| crystal | symmetry | case | functional | remark | result |
|---|---|---|---|---|---|
| Sb(0001) bonded to B-terminated CuAl2-type W2B(001) | - | - | ML-r2SCAN+rVV10 | this method failed a lab check | work of separation 1.1 J m-2 |
| LaScIrGa2 | I-4m2, #119 | - | ML-r2SCAN | - | estimated E_gap 0.0 eV |
| Ac2TiO5 | Pnma, #62 | one actinium and one titanium atom with their lattice sites swapped, charge: 0 | ML-r2SCAN | - | site-exchange energy for two neighboring atoms 3.5 eV |
| Ba3Sc9Ge4C2 | Cmmm, #65 | - | ML-r2SCAN | - | free-carrier plasma frequency 1.6 eV |
| Pd(001) bonded to fluorite-type ThO2(111) | - | - | ML-r2SCAN+rVV10 with HSE06 band edges | - | n-type Schottky barrier height 3.1 eV |
| MnRuSn4 | I422, #97 | - | ML-r2SCAN+rVV10 | - | bulk modulus B 100 GPa |
| Pd(100)–monolayer Bi2Se3 interface | - | - | ML-r2SCAN+rVV10 | - | unrelaxed separation energy per unit area 2.3 J m-2 |
| KIr2Sb2 | P4/nmm, #129 | - | ML-r2SCAN+rVV10 | - | estimated E_gap 0.0 eV |
| Na3Ca2F7 | I4/mmm, #139 | - | ML-r2SCAN+U | without LO-TO splitting | highest optical phonon frequency at Γ 458 cm-1 |
| Sc4BN5 | P2_1, #4 | - | ML-HSE06 | - | estimated E_gap 1.2 eV |
| HfW2 contact on N-terminated diamond(111) | - | - | ML-r2SCAN | - | areal energy density of the interface 3.1 J m-2 |
| Si4B3H3Pt4 | C2/c, #15 | - | ML-r2SCAN | - | E_f -0.2 eV/atom |
| R-3m CdCl2(0001) on I-42d CuPN2(110) | - | - | ML-r2SCAN+rVV10 | this method failed a lab check | work of separation 0.3 J m-2 |
| RaPdF4(100) | Cmc2_1, #36 | - | ML-r2SCAN | - | ionization potential 5.7 eV |
| SrThBr6 | Pmma | - | ML-r2SCAN+rVV10 | - | electron effective mass 14 m0 |
| Pm-3m KMgF3(110) on P3121 BiPO4(10-10) | - | - | ML-r2SCAN+rVV10 with HSE06 band edges | - | VBO (KMgF3 relative to BiPO4) -2.0 eV |
| Fe7B3 | P6_3mc, #186 | - | ML-r2SCAN | - | intrinsic resistivity at 300 K 53 μΩ-cm |
| K3GaF6 | C2/c, #15 | - | ML-r2SCAN | - | electron effective mass 0.6 m0 |
| GdY3O6(010) | C2/c, #15 | from the bulk band edges | ML-r2SCAN | - | ionization potential 4.8 eV |
| Mo | Im-3m, #229 | isolated Bi solute atom | ML-r2SCAN | - | heat of solution with respect to the pure elemental solute 2.3 eV |
| BiScIrO6(10-12) | P-31c, #163 | from the bulk band edges | ML-r2SCAN | - | ionization potential 6.1 eV |
| TiC2O6 | Pbcn, #60 | at T = 300 K | ML-r2SCAN | - | isotope-pure lattice thermal conductivity (LTC) 2.4 W/mK |
| Mo2B contact on H-terminated diamond(100) | - | - | ML-r2SCAN with HSE06 band edges | this method failed a lab check | n-type Schottky barrier height 4.7 eV |
| a-Al34.1Nb4.2O61.7 | - | - | ML-r2SCAN+rVV10 | a learned potential made the glass | density (d) 3.5 g/cm³ |